Surrogate-model predictions (not calculations).

According to an ML model of a dielectric-dependent hybrid + SOC, BaTiO3/PbZr0.5Hf0.5O3 on Sr0.5Pb0.5HfO3(001) (remark: this method failed a lab check) has a hole barrier from the first layer into the second of -0.42 eV.
At the ML-r2SCAN+rVV10 level, BaZnHfS₄ (space group Ama2, #40) shows a static dielectric constant of 10.8.
At the ML-r²SCAN level, ScMnCo₄Al₂ (space group I4₁/amd, #141) shows a plasma frequency of 2.58 eV.
At the ML-r²SCAN level, InRhF6 (space group R-3) (remark: without LO-TO splitting) shows a highest zone-center phonon frequency of 599 cm-1.
At the ML-HSE level, the point defect Sb_Ge in TiPtGe (space group F-43m, #216) (remark: further charges may be stable) shows a transition level above valence band (+1/0) of 1.54 eV.
According to ML-HSE, braunite (Mn₇SiO₁₂) has an estimated band gap of 1.40 eV.
At the ML-r²SCAN level, the (221) Ti₂N₃ surface (space group Cmcm, #63) shows a surface energy of 1.02 J/m2.
According to an ML model of a dielectric-dependent hybrid + SOC, the β-AlIn₀.₅Ga₀.₅O₃–β-Al₁.₅In₀.₂₅Ga₀.₂₅O₃ heterointerface, pseudomorphic on β-AlIn₀.₂₅Ga₀.₇₅O₃(010) (remark: this method failed a lab check) has a hole barrier from the first layer into the second of 0.16 eV.
At the ML-r2SCAN with hybrid band edges level, a-Zn₀.₆Zr₀.₄O₁.₄/InP (remark: a learned potential made the glass; this method failed a lab check) shows an electron barrier of 1.43 eV.
According to ML-r2SCAN with HSE06's shift, a-In₉Sn₃S₈₈ (remark: a learned potential made the glass; this method failed a lab check) has an estimated Tauc gap of 1.89 eV.
At the ML-r²SCAN level, AgIn₂NbO₆ (space group R3, #146) shows a mean electron effective mass of 0.41 m_e.
At the ML-r2SCAN+rVV10 with HSE06 band edges level, the point defect Hᵢ in Re₃HSe₄ (space group C2/m, #12) (remark: further charges may be stable) shows a transition level above valence band (+1/0) of 1.16 eV.
At the ML-HSE level, Ba₂Cu₄Ni₃S₉ (space group C2, #5) shows an estimated band gap of 0.30 eV.
At the ML-r2SCAN+rVV10 with HSE06 band edges level, C2/c Ta₂O₅(100) on top of P4/nmm SrTiN₂(001) shows a valence offset (film less substrate) of -2.79 eV.
At the ML-r²SCAN level, LuHfZnGa3Ag10 (space group P4mm) shows a phonon-limited resistivity at 300 K of 17.9 μΩ cm.
At the ML-HSE level, Ni₂GaO₂(TmO₃) (space group Pbam, #55) shows an electronic permittivity of 4.24.
At the ML-r2SCAN+rVV10 level, Ba₂SnP₂ (space group P2₁/c, #14) shows a formation energy of -1.04 eV/atom.
At the ML-r2SCAN+rVV10 level, Nd4MgBe3B8N12O4 (space group P31c) shows a bulk modulus of 190 GPa.
According to ML-HSE, LiMo₂O₅ (space group C2/m, #12) (remark: without LO-TO splitting) has a highest zone-center phonon frequency of 836 cm-1.
According to ML-r2SCAN+rVV10, the Ag(100)/1L-arsenene contact has a unrelaxed work of separation of 0.82 J/m².
According to ML-r2SCAN+rVV10, a film of Pm-3m TmIn₃(111) on R-3m Sb₂Te₃(0001), lattice match 2 (remark: this method failed a lab check) has a work of separation of 0.59 J/m².
According to ML-r²SCAN, the Hf₃Al/a-HfO₂ interface, with 7 interfacial O atoms per nm² (remark: a learned potential made the glass) has a unrelaxed work of separation of 3.25 J/m².
According to ML-r2SCAN+U, K₂LiCoF₆ (space group Pbcm, #57) has a formation energy of -2.80 eV/atom.
According to ML-r²SCAN, amorphous As oxynitride with 36% N (remark: a learned potential made the glass) has a formation energy of -1.19 eV/atom.